Estimated by a model fitted to DFT

ML-predicted r²SCAN+rVV10 run on PdTe2(0001) (P-3m1) on top of Ti5Si4(100) (P41212) finished: W_sep = 2.15 J m⁻²
ML-predicted r²SCAN+rVV10 run on Zn2PN3(100) (Cmc21) on top of WS2(0001) (P63/mmc) finished: W_sep = 0.44 J m⁻²
ML-predicted r²SCAN+rVV10 run on WB2(0001) (P63/mmc) on top of V(100) (Im-3m) finished: W_sep = 5.45 J m⁻²
ML-predicted r²SCAN+rVV10 run on IrSi(011) (Pnma) on top of Co2B(110) (I4/mcm) finished: W_sep = 4.27 J m⁻²
ML-predicted r²SCAN+rVV10 run on I-4 Ti3Ge(110) on I4/mcm Ta2B(211) finished: W_sep = 4.1 J m⁻²
ML-predicted r²SCAN+rVV10 run on Im-3m Na(110) on R-3m Bi2Te3(0001) (remark: this method failed a lab check: work of separation) finished: W_sep = 0.77 J m⁻²
ML-predicted r²SCAN+rVV10 run on Pt(111) (Fm-3m) on top of CrSb(0001) (P63/mmc) finished: W_sep = 4.04 J m⁻²
ML-predicted r²SCAN+rVV10 run on Mg2Si(110) (Fm-3m) on top of AgCoO2(0001) (P63/mmc) finished: W_sep = 1.9 J m⁻²